Crystal & Theory & Remark & Elastic modulus [GPa] \\
\hline
a-ZnSiZrOx (Zn:Si:Zr = 55:34:11) & ML-r2SCAN+rVV10 & a learned potential made the glass & 87 \\